Machine-learning estimates, not calculations

crystal & space group & case & method & remark & result \\
\hline
tetragonal zirconium oxide & P42/nmc & In interstitial migration, charge state +1 & ML-predicted r2SCAN meta-GGA & - & migration barrier 1.39 eV \\
elemental silicon (Si) & - & (Be_{i} + F_{i}) complex & surrogate HSE06 hybrid DFT & - & binding energy (positive if they attract) (Be_i(0) + F_i(+1) → Be_i–F_i(+1)) 1.23 eV \\
MgO & Fm-3m & As on O's site next to In on Mg's site & surrogate HSE06 hybrid DFT & - & binding energy (positive if they attract) (As_O(-1) + In_Mg(0) → As_O–In_Mg(-1)) 0.57 eV \\
2H-MoS2 & P63/mmc & Ga on Mo's site next to Ti on Mo's site & ML-predicted HSE06 hybrid DFT & shallow levels aren't counted & transition level above valence band (0/-1) 0.13 eV \\
C & Fd-3m & Al on C's site next to Cr on C's site & estimated HSE06 hybrid DFT & shallow levels aren't counted & transition level below conduction band (+1/0) 2.5 eV \\
cadmium(II) telluride (CdTe) & - & (B_{Cd} + O_{Te}) complex & ML-estimated HSE06 hybrid DFT & - & binding energy (positive if they attract) (B_Cd(+1) + O_Te(0) → B_Cd–O_Te(+1)) 0.04 eV \\
calcium difluoride (CaF2) & Fm-3m & (S_{F} + O_{i}) complex & ML-HSE06 hybrid DFT & - & binding energy (positive if they attract) (S_F(0) + O_i(0) → S_F–O_i(0)) 2.49 eV \\
polar orthorhombic hafnium dioxide & Pca21 & Mg interstitial migration, charge state 0 & surrogate HSE06 hybrid DFT & - & migration barrier 1.78 eV \\
beta-trisilicon tetranitride & - & (Ga_{N} + V_{N}) complex & surrogate HSE06 hybrid DFT & shallow levels aren't counted & transition level above valence band (+1/0) 2.29 eV \\
zinc blende boron monoarsenide & - & (Fe_{B} + Na_{B}) complex & surrogate HSE06 hybrid DFT & - & binding energy (positive if they attract) (Fe_B(-1) + Na_B(-1) → Fe_B–Na_B(-2)) 0.11 eV \\
TiO2 & I41/amd & Br migration by the vacancy mechanism, anatase, on O's site, paired with a vacancy of O, charge +3 & ML-r2SCAN meta-GGA & - & migration barrier 2.03 eV \\
gallium(III) phosphide (GaP) & - & (Nb_{Ga} + Se_{P}) complex & surrogate HSE06 hybrid DFT & - & binding energy (positive if they attract) (Nb_Ga(-1) + Se_P(+1) → Nb_Ga–Se_P(0)) 0.8 eV \\
θ-aluminium oxide & C2/m & (Cl_{O} + Li_{i}) complex & ML-predicted HSE06 hybrid DFT & - & binding energy (positive if they attract) (between neutral defects) 1.8 eV \\
Si2N2O & Cmc21 & P on Si's site next to Se on O's site & ML-estimated HSE06 hybrid DFT & shallow levels aren't counted & transition level above valence band (-1/-3) 6.01 eV \\
rhombohedral perovskite lanthanum aluminum oxide & - & (Sc_{Al} + Si_{Al}) complex & ML-HSE06 hybrid DFT & - & binding energy (positive if they attract) (Sc_Al(0) + Si_Al(+1) → Sc_Al–Si_Al(+1)) 0.1 eV \\
indium gallium zinc oxide (InGaZnO4) & P2/m & (Cd_{Zn} + Na_{i}) complex, an ordered alloy & ML-predicted HSE06 hybrid DFT & - & binding energy (positive if they attract) (Fermi level at mid-gap) 0.08 eV \\